Surrogate-model predictions for materials that may not exist (not calculations):

## tetragonal Li3CuGa4S8(001) slab (P-4), from the bulk band edges
ML-r2SCAN+rVV10 results
valence band maximum below the vacuum level: 5.48 eV

## orthorhombic BaLaGa3O7(010) slab (Pmn2_1), from the bulk band edges
ML-r2SCAN results
valence band maximum below the vacuum level: 6.61 eV

## VSiF6 (R-3), (01-12) surface, from the bulk band edges
ML-r2SCAN+U results
valence band maximum below the vacuum level: 5.85 eV

## hexagonal InGa2N3(10-10) slab (P6_1), from the bulk band edges
ML-HSE06 results
valence band maximum below the vacuum level: 6.03 eV

## orthorhombic barium digermanate(100) slab (Pnma), from the bulk band edges
ML-r2SCAN results
valence band maximum below the vacuum level: 5.33 eV

## orthorhombic Sr2ScGaSe5(100) slab (Cmc2_1), from the bulk band edges
ML-r2SCAN results
valence band maximum below the vacuum level: 5.18 eV

## PuTi2O6 (C2/m), (100) surface, from the bulk band edges
ML-HSE06 results
valence band maximum below the vacuum level: 7.90 eV

## monoclinic Al2Br3F9(20-1) slab (C2/m), from the bulk band edges
ML-r2SCAN results
valence band maximum below the vacuum level: 8.28 eV

## CaCuP2O7 (P-1), (001) surface, from the bulk band edges
ML-HSE06 results
valence band maximum below the vacuum level: 8.60 eV

## BeZn4Se5 (I-4m2), (001) surface, from the bulk band edges
ML-HSE06 results
valence band maximum below the vacuum level: 5.91 eV

## SrCu4S3 (Cmcm), (010) surface, from the bulk band edges
ML-r2SCAN results
valence band maximum below the vacuum level: 3.03 eV

## BaCaSi (Pnma), (011) surface, from the bulk band edges
ML-HSE06 results
valence band maximum below the vacuum level: 2.40 eV